Surrogate-model predictions for real and hypothetical materials:

Calculations on the point defect V_Pr in Pr2Zn(H2P2O7)2·2H2O (P-1) (growth conditions most conducive to defect formation) with ML-r2SCAN with HSE06 band edges (remark: further charges may be stable) yield a formation energy with Fermi level in mid gap of 1.75 eV.